Surrogate-model predictions

monoclinic HfO2 (P21/c), Mn on Hf's site next to Mn on Hf's site / estimated HSE06 hybrid DFT / binding energy (positive if they attract) (Mn_Hf(-1) + Mn_Hf(0) → Mn_Hf–Mn_Hf(-1)) 0.48 eV